Machine-learning estimates, not calculations

theta-Al₂O₃, Ga-Na pair (Ga_Al–Naᵢ); ML-predicted HSE06; Eb (positive means attraction) for Fermi level at the conduction band minimum 0.94 eV